Machine-learning estimates, not calculations

Compound	Theory	Remark	Interfacial work of separation [J/m^2]
tetragonal TiAlN2(001) [rock salt (100)] grown on chalcopyrite MgGeP2(101)	surrogate r2SCAN+rVV10	this method failed a lab check: work of separation	1.36